Machine-learning estimates, not calculations

When a Ca(001) coating on Pd-terminated PdCoO₂(0001) is calculated with estimated r²SCAN+rVV10 (remark: this method has passed no lab check, and failed one on pairs that react), the ideal work of separation (W_sep) is 3.5 J/m^2.